A fitted model's guesses for materials that may not exist (not simulated directly).

ML-r2SCAN+rVV10 with HSE06 band edges run on MgAl2O4(001)/Ag(111) interface finished: φBn = 3.3 eV